Estimates, from a fitted model

Columns: ML-estimated index of refraction; ML-estimated band gap [eV]; ML-estimated thermal conductivity [W/(m K)]; ML-estimated bulk modulus [GPa]
Cs4MnO3, 1.93, 2.05, 0.84, 28
Co3F12MnNa4, 1.44, 4.36, 1.89, 69
Cu3F2O4Si, 1.84, 3.01, 3.58, 100
Au3Cl17Se2, 2.08, 2.18, 0.97, 11
CaY2O4, 1.93, 5.65, 2.91, 120
B2HfMgO6, 1.81, 6.58, 9.7, 160
AlO6RhSr3, 2.04, 2.69, 2.19, 140
Cl3MnRb, 1.67, 5.38, 1.17, 24
Cs2F7IPbZr, 1.67, 3.91, 0.61, 24
Al6Er2MgSe13, 2.47, 2.64, 1.10, 44
F6H8N2Sn, 1.44, 6.89, 1.95, 22
C2CaMnO6, 1.69, 5.17, 3.76, 100
AuBe2F2H4NO3, 1.65, 3.26, 1.55, 34
K2Zn3I2S3O12F4, 1.62, 4.81, 0.99, 33
ReC4O4, 1.81, 3.39, 6.5, 18
MnO3Sr2, 1.98, 2.69, 3.34, 100
Ca9CeP7, 2.97, 1.34, 2.29, 52
K2RbGaCl6, 1.57, 5.22, 0.75, 15
TlCl0.95Br0.05, 2.23, 3.28, 0.474, 23
ordered CuSe0.5S1.5, 2.97, 1.15, 11.9, 78
As4HfO14Si, 1.71, 5.16, 3.29, 60
As2BTe3Tl3, 3.83, 0.75, 0.63, 24
CsH2O4V, 1.69, 3.43, 1.28, 22
LiO2Sm, 1.95, 5.35, 2.80, 110